crystal; method; remark; electron barrier [eV]
monolayer SnSe2 in contact with Pt3Sn(111); ML-r2SCAN+rVV10 with HSE06 band edges; this method failed a lab check; 0.0